At the ML-r2SCAN shifted to the HSE06 gap level, monoclinic InAgW2O8 (space group #12) shows a long-wavelength birefringence of 0.10.
According to ML-r2SCAN shifted to the HSE06 gap, monoclinic Li4Ta3InO6F10 (space group #14) has a long-wavelength birefringence of 0.09.
According to ML-r2SCAN+rVV10 shifted to the HSE06 gap, triclinic B12H18Ga2P2PdS (space group #2) has a long-wavelength birefringence of 0.25.
At the ML-r2SCAN+rVV10 shifted to the HSE06 gap level, tetragonal Fr3IrF7 (space group #86) shows a long-wavelength birefringence of 0.012.
According to ML-r2SCAN+rVV10 shifted to the HSE06 gap, monoclinic Na2La2NpS6 (space group #12) has a long-wavelength birefringence of 0.17.
According to ML-r2SCAN+rVV10 shifted to the HSE06 gap, tetragonal CeAu2Se2 (space group #141) has a long-wavelength birefringence of 0.11.
At the ML-r2SCAN+rVV10 shifted to the HSE06 gap level, monoclinic C18H14Br2N2Pd (space group #15) shows a long-wavelength birefringence of 0.4.
At the ML-r2SCAN+rVV10 shifted to the HSE06 gap level, triclinic C8F24I2CuN4O8 (space group #2) shows a long-wavelength birefringence of 0.15.
At the ML-r2SCAN+U shifted to the HSE06 gap level, KAlGe3O8 (space group Cm) shows a long-wavelength birefringence of 0.020.
At the ML-r2SCAN shifted to the HSE06 gap level, triclinic Fr2(HF2)2F (space group #2) shows a long-wavelength birefringence of 0.20.
At the ML-r2SCAN+rVV10 shifted to the HSE06 gap level, orthorhombic BaLaAgS3 (space group #63) shows a long-wavelength birefringence of 0.06.
According to ML-r2SCAN+rVV10 shifted to the HSE06 gap, chalcopyrite LiGaSe2 has a long-wavelength birefringence of 0.015.
At the ML-r2SCAN shifted to the HSE06 gap level, monoclinic Pr(SO4)Br (space group #14) shows a long-wavelength birefringence of 0.05.
At the ML-r2SCAN shifted to the HSE06 gap level, rhombohedral Y3RhO6 (space group #148) shows a long-wavelength birefringence of 0.04.
At the ML-r2SCAN shifted to the HSE06 gap level, monoclinic Cs3MgBiMoSe3O3 (space group #4) shows a long-wavelength birefringence of 0.18.
At the ML-r2SCAN+rVV10 shifted to the HSE06 gap level, SrCa8Bi6 (space group R-3) shows a long-wavelength birefringence of 0.08.
According to ML-r2SCAN+rVV10 shifted to the HSE06 gap, rhombohedral AgSbIn2I6 (space group #146) has a long-wavelength birefringence of 0.03.
According to ML-r2SCAN shifted to the HSE06 gap, trigonal CsRbB8O12F2 (space group #150) has a long-wavelength birefringence of 0.04.
At the ML-r2SCAN+rVV10 shifted to the HSE06 gap level, monoclinic Ba6AsSb2Cl3 (space group #12) shows a long-wavelength birefringence of 0.07.
At the ML-r2SCAN+rVV10 shifted to the HSE06 gap level, C2H6NaO3TaSe (space group P21/c) shows a long-wavelength birefringence of 0.11.
At the ML-r2SCAN+rVV10 shifted to the HSE06 gap level, tetragonal Ag4I3Br (space group #121) shows a long-wavelength birefringence of 0.004.
At the ML-r2SCAN+rVV10 shifted to the HSE06 gap level, monoclinic AcCe3O4Br4 (space group #9) shows a long-wavelength birefringence of 0.04.
According to ML-r2SCAN shifted to the HSE06 gap, orthorhombic RbAcSc2S11 (space group #55) has a long-wavelength birefringence of 0.21.
According to ML-r2SCAN+rVV10 shifted to the HSE06 gap, monoclinic LiGaGeS3 (space group #11) has a long-wavelength birefringence of 0.24.
At the ML-r2SCAN+rVV10 shifted to the HSE06 gap level, trigonal Cs3RbAg6S5 (space group #157) shows a long-wavelength birefringence of 0.13.
According to ML-r2SCAN shifted to the HSE06 gap, tetragonal MgBe3Se4 (space group #115) has a long-wavelength birefringence of 0.016.
At the ML-r2SCAN+rVV10 shifted to the HSE06 gap level, rhombohedral RbLaLuMg4BrCl16 (space group #148) shows a long-wavelength birefringence of 0.019.
According to ML-r2SCAN+rVV10 shifted to the HSE06 gap, C9H15NS4 (space group P-1) has a long-wavelength birefringence of 0.3.
At the ML-r2SCAN+rVV10 shifted to the HSE06 gap level, monoclinic KTaF6 (space group #15) shows a long-wavelength birefringence of 0.015.
At the ML-r2SCAN+rVV10 shifted to the HSE06 gap level, monoclinic C8H8I2O4Mo2 (space group #14) shows a long-wavelength birefringence of 0.13.
At the ML-r2SCAN+rVV10 shifted to the HSE06 gap level, C13H9AlBCl6Se (space group P-1) shows a long-wavelength birefringence of 0.4.
At the ML-r2SCAN shifted to the HSE06 gap level, orthorhombic Sr3MgAl4O10 (space group #29) shows a long-wavelength birefringence of 0.005.